These calculated values have been blurred a little, so none is exact.

The approximate r2SCAN number for the upper-bound migration barrier for 3D percolation of B diffusing interstitially in hexagonal AlN (aluminium nitride) (P6_3mc, hexagonal, wurtzite, charge state +3) is about 2.3 eV.
For V_Ti-mediated Ga_Ti diffusion in orthorhombic TiSi2 (titanium disilicide) (Fddd, orthorhombic, C54), the approximate r2SCAN upper-bound migration barrier for 3D percolation is about 4.05 eV.
The approximate r2SCAN upper-bound migration barrier for 3D percolation for Fe diffusing interstitially in monoclinic Al2O3 (aluminium oxide) (C2/m, monoclinic, θ-phase, charge state +3, unpaired electrons: 5) is 1.4 eV.
Within the approximate r2SCAN approximation, the upper-bound migration barrier for 3D percolation for Zn diffusing interstitially in orthorhombic YF3 (yttrium trifluoride) (Pnma, orthorhombic, orthorhombic, charge state +2) takes the value 1.9 eV.
The short answer is that the approximate r2SCAN upper-bound migration barrier for 3D percolation for Si diffusing interstitially in hexagonal GaN (gallium(III) nitride) (P6_3mc, hexagonal, wurtzite, charge state +4) (remark: In r2SCAN another form that isn't compact lies up to 0.1 eV below the one that the barrier counts from) is 2.10 eV.
Here the upper limit of the migration energy within the (0 1 0) plane for Au diffusing interstitially in monoclinic HfZrO4 (hafnium zirconate) (Pc, monoclinic, ordered ferroelectric, charge state -1) (remark: In r2SCAN a form with the displaced host atom further from the guest, or the host further rearranged, lies up to 0.1 eV below the lowest compact form) is given by approximate r2SCAN as 0.79 eV.
Question: For H diffusing interstitially in rhombohedral LaAlO3 (lanthanum aluminum oxide) (R-3c, rhombohedral, rhombohedral, charge state -1), what is the upper-bound migration barrier for 3D percolation in approximate r2SCAN? Answer: 1.6 eV.
The approximate r2SCAN number for the upper-bound migration barrier for 3D percolation of F migration by the interstitial mechanism in NiSi (Pnma, orthorhombic) is about 0.92 eV.
Density functional theory with approximate r2SCAN puts the upper limit of the migration energy within the (0 1 0) plane for Hf diffusing interstitially in monoclinic ZrO2 (zirconium oxide) (P2_1/c, monoclinic, monoclinic, charge state +2) at about 2.6 eV.
The approximate r2SCAN functional places the upper-bound migration barrier for 3D percolation for S migration by the interstitial mechanism in HfSiO4 (I41/amd, zircon-type, charge +2) at 2.29 eV.
The upper-bound migration barrier for 3D percolation obtained with approximate r2SCAN for Ni diffusing interstitially in tetragonal HfSiO4 (hafnium orthosilicate) (I4_1/amd, tetragonal, zircon-type, charge state 0) is 2.51 eV.
What does approximate r2SCAN give for the upper limit of the migration energy within the (0 0 1) plane of S diffusing interstitially in monoclinic InGaZnO4 (indium gallium zinc oxide) (P2/m, monoclinic, ordered crystalline, charge state 0)? about 0.9 eV.
Turning to K diffusing interstitially in hexagonal SiC (carborundum) (P6_3mc, hexagonal, 4H, charge state +1) (remark: r2SCAN's barrier changed by -0.42 eV from the smaller supercell to the larger, so it may not be converged in the cell's size; At the highest saddle the closed shell isn't the lowest electronic state), the approximate r2SCAN upper-bound migration barrier for 3D percolation amounts to about 3.3 eV.
